Formula	Symmetry	Method	Interband part of Im ε(ω) at a photon energy of 1.5 eV
Ba$_4$CaCu$_3$O$_9$	Pm$\bar{3}$n	ML-r2SCAN	1.28